Estimates, from a fitted model

For each compound: ML-estimated optical refractive index; ML-estimated band gap [eV]
Fe1.05Mn0.004V0.006Ge0.96H6O6 [P42/n] | 1.7 3.0
Br4 Pt1 | 2.6 1.3
CaZn(ZrO3)2 | 2.1 4.9
NH4SrF3 | 1.5 8.1
SrPr$_{0.2}$La$_{0.8}$GaO$_{4}$ | 2.0 4.9
Cl6 Li2 Mn1 | 2.1 1.9
C2 Li4 N6 Sr3 | 1.9 3.7
Cl1 Cu2 N1 O3 | 2.0 2.4
Ga1 Na1 Se2 | 2.4 2.9
Cu$_{0.99}$Au$_{0.01}$Cl | 2.0 3.3
Ca2 Cr3 K2 O12 | 1.8 2.4
F2 S12 Si3 Zn7 [Pnma] | 2.2 3.7
Lu2 O6 S1 [C2/c] | 1.8 7.0
Ca2 Fe2 H2 O8 Si1 | 1.9 2.5
O4 Pd1 Te1 | 2.3 1.5
BaLu2NiSe5 | 2.8 1.0
Cr1 Na3 O9 Zr3 | 2.0 2.9
Cu4 Li1 O7 Sb1 | 2.2 2.0
Ag2Ta3.4Nb0.6O11 | 2.3 3.4
CsAlH2CO5 | 1.6 6.6
Al1 K1 O6 Se2 | 1.7 5.5
B1 F1 N2 Zn2 | 1.9 3.4
HIO4 | 1.8 3.5
TmSCl | 2.1 3.9